crystal & space group & system & functional & remark & result \\
\hline
amorphous Si28K28B27Al17 oxide & - & - & ML-r²SCAN+rVV10 & a learned potential made the glass & formation energy -2.8 eV/atom \\
K2Li3Sc2Ga3O10 & #3 & T/K = 300 & ML-r2SCAN meta-GGA & - & isotopically pure lattice thermal conductivity 4 W/(m K) \\
NiAl/SiGe (110) & - & - & ML-r²SCAN with HSE06 band edges & this method failed a lab check & electron barrier 0.6 eV \\
Na2MnSe3 & #12 & - & ML-r²SCANh & - & static dielectric constant 18 \\